Surrogate-model predictions

tetragonal SrTiO₃ in I4/mcm, tetragonal, (Mo_Sr–Si_O) defect complex by ML-HSE06 hybrid DFT (remark: shallow levels aren't counted) => transition level above valence band (-1/-2) 3.17 eV
monoclinic HfO₂, (Al_Hf–Crᵢ) defect complex by ML-HSE06 hybrid DFT (remark: shallow levels aren't counted) => transition level above valence band (+1/0) 3.21 eV
CuAu-I ordered In₀.₅Ga₀.₅As in P-4m2, tetragonal, (La_Ga–Ta_In) defect complex, ordered alloy phase by ML-predicted HSE06 hybrid DFT (remark: shallow levels aren't counted) => transition level above valence band (+1/0) 0.6 eV
GaAs, (Cu_Ga–Mg_Ga) defect complex by estimated HSE06 hybrid DFT (remark: shallow levels aren't counted) => transition level above valence band (-1/-2) 0.43 eV